## Ca12Sm8Sn3C9 (112) surface (#47)
ML-r2SCAN+rVV10 results
work function Φ: 2.6 eV

## BaDyCo4P4 (P4/mmm), (001) surface
ML-r²SCAN results
work function Φ: 1.6 eV